P42/mnm MgSb2O6(100) on Cmcm ZrSi(010); ML-r2SCAN+rVV10; smallest cross-interface atomic separation 1.72 angstrom
PrMg(100) [Pm-3m] covered by Cu3TaTe4(100) [P-43m]; ML-r2SCAN+rVV10; smallest cross-interface atomic separation 2.66 angstrom
SrBi2S4(100) [C2/m] covered by KCl(100) [Fm-3m]; ML-r2SCAN+rVV10; smallest cross-interface atomic separation 3.13 angstrom
CdCN2(01-12) [R-3m] covered by SrBi2O4(100) [C2/m]; ML-r2SCAN+rVV10; smallest cross-interface atomic separation 2.57 angstrom
Fm-3m Co2FeSi(111) on Fm-3m YSb(100); ML-r2SCAN+rVV10; smallest cross-interface atomic separation 2.56 angstrom
Pnma LaBO3(101) on Ia-3 Gd2O3(110), fit 2; ML-r2SCAN+rVV10; smallest cross-interface atomic separation 2.24 angstrom
BaSnO3(110) [Pm-3m] covered by Sn(100) [I4_1/amd], coincidence cell 2; ML-r2SCAN+rVV10; smallest cross-interface atomic separation 2.08 angstrom
TaON(11-1) [P2_1/c] covered by SrO(100) [Fm-3m]; ML-r2SCAN+rVV10; smallest cross-interface atomic separation 2.23 angstrom
ZnCr2Se4(110) [Fd-3m] covered by BaZrO3(110) [Pm-3m]; ML-r2SCAN+rVV10; smallest cross-interface atomic separation 1.92 angstrom
NiCl2(0001) [R-3m] covered by Ca3SiO(110) [Pnma]; ML-r2SCAN+rVV10; smallest cross-interface atomic separation 2.70 angstrom
MgSb2O6(100) [P4_2/mnm] covered by Li2CN2(101) [I4/mmm]; ML-r2SCAN+rVV10; smallest cross-interface atomic separation 1.85 angstrom
Ba2TiO4(010) [P2_1/c] covered by In(101) [I4/mmm]; ML-r2SCAN+rVV10; smallest cross-interface atomic separation 2.22 angstrom
BaTiO3(100) [Amm2] covered by NdSe(100) [Fm-3m]; ML-r2SCAN+rVV10; smallest cross-interface atomic separation 2.36 angstrom
BeS(111)B [F-43m] covered by Cr(111) [Im-3m]; ML-r2SCAN+rVV10; smallest cross-interface atomic separation 2.23 angstrom
Pm-3m ScPt3(100) on P21/m TiS3(001); ML-r2SCAN+rVV10; smallest cross-interface atomic separation 2.33 angstrom
CaWO4(101) [I4_1/a] covered by BN(0001) [P6_3/mmc], coincidence cell 2; ML-r2SCAN+rVV10; smallest cross-interface atomic separation 2.63 angstrom